Calculated results with some random noise added

approximate HSE06 gives C occupying one O site paired with C on the O sublattice at nearest-neighbour distance in monoclinic HfO2 (remark: a level of C_O–C_O may be missing) a transition level above valence band (+1/0) of 3.73 eV. approximate HSE06 predicts that an extra, interstitial hydrogen atom beside magnesium replacing an aluminum atom in wurtzite AlN has a fixed-charge binding energy (q = -2) of -0.56 eV. approximate HSE06 predicts that Sc occupying one Ti site with one La atom in place of a host Sr atom as its nearest neighbour in antiferrodistortive SrTiO3 (remark: sensitive to the host's soft mode; the perfect host can distort, which the reference lacks) has a fixed-charge binding energy for La_Sr(+1) + Sc_Ti(-1) → La_Sr–Sc_Ti(0) of -0.21 eV. approximate HSE06 predicts that substitutional carbon on the silicon sublattice next to an extra, interstitial chlorine atom in silicon (remark: the host may rearrange around C_Si–Cl_i(0)) has a binding energy (positive if they attract) (between neutral defects) of 0.93 eV. approximate HSE06 predicts that a single Sb vacancy directly beside the Be-on-Ga substitution in zinc-blende GaSb (remark: v_Sb can rearrange into a lower defect) has a pair binding energy (Be_Ga(-1) + v_Sb(+1) + 2 h⁺ → Be_Ga–v_Sb(+2)) of 0.5 eV. approximate HSE06 gives a complex of O in place of one Se atom and P in place of one Se atom in bulk 2H-WSe2 a binding energy of the complex formed via O_Se(0) + P_Se(-1) → O_Se–P_Se(-1) of -0.01 eV. approximate HSE06 predicts that interstitial B diffusion in GaAs (F-43m) (zinc-blende, charge -1) has a migration energy (in all three dimensions) of 1.15 eV. approximate HSE06 predicts that a P_Te substitution beside a Cl atom occupying a Te site in sphalerite ZnTe has a neutral complex dissociation energy of 2.7 eV. approximate HSE06 predicts that the Ag interstitial carrying total charge 0 in Si3N4 (P63/m) (β-phase, unpaired electrons: 1) has a rate-limiting migration barrier (along [0 0 1]) of 0.13 eV. approximate HSE06 gives a nearest-neighbor pair of B on the Si site and B at a Si site in 4H-SiC (remark: the host may rearrange around B_Si–B_Si(+2); at or just beyond a band edge in HSE06) a (+2/0) level measured from the valence band maximum of -0.19 eV. approximate HSE06 predicts that the 1NN complex of substitutional La on the Hf site with an interstitial H atom in Hf0.5Zr0.5O2 in hafnia's polar orthorhombic form, with Hf and Zr in alternate (001) planes (remark: the host may rearrange around La_Hf–H_i(+2); the host may rearrange around La_Hf(+1)) has a complex binding energy for total charge +2 of 0.67 eV. approximate r2SCAN gives mobile interstitial Ar in charge state 0 in BN (P63/mmc) (hexagonal) a migration barrier (within the (0 0 1) plane) of 0.22 eV. approximate HSE06 predicts that As_C–V_C pair in the -1 charge state in C (Fd-3m) (diamond-cubic) (remark: r2SCAN's barrier changed by -0.77 eV from the smaller supercell to the larger, so it may not be converged in the cell's size) has a migration barrier (in all three dimensions) of 8.33 eV. approximate HSE06 predicts that the Nb_Zr-H_i pair in monoclinic ZrO2 (P21/c) has an energy gain upon Nb_Zr(-1) + H_i(-1) → Nb_Zr–H_i(-2) of 0.09 eV. approximate r2SCAN predicts that Au interstitial [+1] in Ga2O3 (β-phase) has a migration barrier (along [0 1 0]) of 0.13 eV. approximate HSE06 predicts that a single O atom replacing N next to the Ga vacancy in wurtzite GaN has a pair binding energy at total charge -1 of 2.98 eV. approximate r2SCAN predicts that Be_i in charge state +2 in GeO2 (P3121) (α-quartz) has a migration barrier (along [0 0 1]) of 0.69 eV. approximate r2SCAN gives interstitially diffusing Sb [-1] in HfSiO4 (zircon-type) a migration barrier (along [0 0 1]) of 1.37 eV. approximate HSE06 gives the -4 state of Ca_Sc bound to a nearest-neighbour Sc vacancy in Sc2O3 (bixbyite) (remark: The guest and the vacancy have formal charges of one sign, so they may repel, and be kept together only by the definition) a migration barrier (in all three dimensions) of 2.41 eV. approximate HSE06 predicts that the As_Si-P_Si pair in α-quartz SiO2 (remark: the host may rearrange around As_Si–P_Si(0); the host may rearrange around As_Si–P_Si(-2)) has a transition level below conduction band (0/-2) of 1.05 eV. approximate r2SCAN gives Ni_i with charge +2 in MgO (rock-salt, unpaired electrons: 2) a long-range migration barrier (in all three dimensions) of 0.03 eV. approximate r2SCAN gives interstitial Ru atoms in the +1 charge state in hexagonal La2O3 (unpaired electrons: 1) an energy barrier for diffusion (excluding formation) (within the (0 0 1) plane) of 1.9 eV. approximate r2SCAN predicts that F on O moving with a neighbouring V_O [+3] in SnO2 (rutile) (remark: The guest and the vacancy have formal charges of one sign, so they may repel, and be kept together only by the definition) has a migration barrier (in all three dimensions) of 1.46 eV. approximate HSE06 gives substitutional C on the O sublattice paired with Ti in place of one In atom in bixbyite In2O3 (remark: the host may rearrange around C_O–Ti_In(+5); C_O–Ti_In(+5) may not be converged; C_O(+6) may not be converged) a Fermi-level-dependent binding energy at mid-gap of -0.65 eV.